Estimates for ideal, clean interfaces

surrogate r2SCAN+rVV10 predicts that pentatungsten trisilicide (110) [I4/mcm] deposited on ScNi₂(111) [Fd3̄m] has a work of separation of 4.59 J/m². surrogate r2SCAN+rVV10 predicts that platinum(II) sulfide (101) [P4₂/mmc] deposited on tellurium trioxide (112̄0) [R3̄c] has a work of separation of 1.5 J/m². surrogate r2SCAN+rVV10 gives mercury polonide (100) [Fm3̄m] deposited on V₂B₃(111) [Cmcm] a work of separation of 1.61 J/m². surrogate r2SCAN+rVV10 predicts that ζ-Fe2N-structured ditungsten carbide (101) covered by AgMg(110) (remark: this method has passed no lab check, and failed one on pairs that react) has a work of separation of 2.59 J/m². surrogate r2SCAN+rVV10 gives rhombohedral perovskite-structured lanthanum aluminate (101̄4) covered by iridium(111) (remark: this method failed a lab check: a work of adhesion's change between two substrates) a work of separation of 1.45 J/m². surrogate r2SCAN+rVV10 gives Hf₅Ge₃(101̄0) [P6₃/mcm] deposited on zinc aluminate (110) [Fd3̄m] (remark: this method failed a lab check: work of separation) a work of separation of 2.55 J/m². surrogate r2SCAN+rVV10 predicts that Fm-3m Ac(110) on I41/a CaMoO4(001) (remark: this method failed a lab check: work of separation) has a work of separation of 1.21 J/m². surrogate r2SCAN+rVV10 predicts that lead(100) [Fm3̄m] deposited on copper dialuminide (110) [I4/mcm] has a work of separation of 1.31 J/m². surrogate r2SCAN+rVV10 predicts that aluminum arsenide (100) [F4̄3m] deposited on gallium arsenide (100) [F4̄3m] has a work of separation of 2.38 J/m². surrogate r2SCAN+rVV10 predicts that boron nitride (110) [F4̄3m] deposited on zirconia(100) [P4₂/nmc] has a work of separation of 2.38 J/m². surrogate r2SCAN+rVV10 predicts that ruthenium diboride-structured ruthenium diboride (110) covered by calcium(001) (remark: this method has passed no lab check, and failed one on pairs that react) has a work of separation of 2.46 J/m². surrogate r2SCAN+rVV10 predicts that zirconium disilicide (001) [Cmcm] deposited on tetrapalladium sulfide (110) [P4̄2₁c] has a work of separation of 4.11 J/m².